Surrogate-model predictions

Task: estimate the ML-r2SCAN+rVV10 result for I23 Bi12SiO20(110) on R3m BaTiO3(11-20).
Answer: work of separation W_sep 0.86 J/m2

Q: What does ML-r2SCAN+rVV10 give for tetragonal TiAl3(001) deposited on tetragonal CuGaSe2(101) (remark: this method failed a lab check: work of separation)?
A: The work of separation W_sep is 1.85 J/m2.